Predictions of a model fitted to DFT for real and hypothetical materials

With ML-r²SCAN, we obtain for the (0001) surface of Li3Ta7O19 (space group P63/m) a VBM depth below vacuum of 7.53 eV.

Calculations on TlC4O2F2 (space group P-1) with ML-r²SCAN (remark: without LO-TO splitting) yield a highest Γ-point phonon frequency of 1786 1/cm.